Surrogate-model predictions

1. cubic YbHg(100)/tetragonal Na3PaF8(110) interface: ML-estimated r2SCAN+rVV10 (remark: this method failed a lab check: work of separation) separation work 1.08 J m⁻²
2. orthorhombic CaCl2(110)/cubic MgSe2(110) interface: ML-estimated r2SCAN+rVV10 separation work 0.66 J m⁻²
3. hcp Er(0001)/cubic RuAl(100) interface: ML-estimated r2SCAN+rVV10 separation work 5.04 J m⁻²
4. Sr(001)–scheelite-type BaWO4(001) interface: ML-estimated r2SCAN+rVV10 (remark: this method failed a lab check: a work of adhesion's change between two substrates) ideal work of separation (W_sep) 0.79 J m⁻²
5. monoclinic Ta2Te3(20-1)/MgCu2-type HfMo2(100) interface: ML-estimated r2SCAN+rVV10 separation work 1.83 J m⁻²
6. I4/mcm CuAl2(110) on P6222 TaGe2(0001): ML-estimated r2SCAN+rVV10 separation work 2.85 J m⁻²
7. Fm-3m TaN(100) on P-3m1 HfS2(0001): ML-estimated r2SCAN+rVV10 (remark: this method failed a lab check: work of separation) separation work 1.39 J m⁻²
8. P63mc AlN(10-10) on I41/amd TbAsO4(110): ML-estimated r2SCAN+rVV10 separation work 1.87 J m⁻²
9. P63/mmc RhTe(10-10) on P63/mmc Mg(0001): ML-estimated r2SCAN+rVV10 separation work 1.32 J m⁻²
10. Y(0001) on GeO2(100) (rutile structure): ML-estimated r2SCAN+rVV10 (remark: this method failed a lab check: a work of adhesion's change between two substrates) ideal work of separation (W_sep) 4.52 J m⁻²
11. stannite-type Cu2CdSnTe4(001)/cubic MgSe2(110) interface: ML-estimated r2SCAN+rVV10 separation work 0.48 J m⁻²
12. orthorhombic CaTi2O4(001)/tetragonal CrO2(110) interface: ML-estimated r2SCAN+rVV10 separation work 2.63 J m⁻²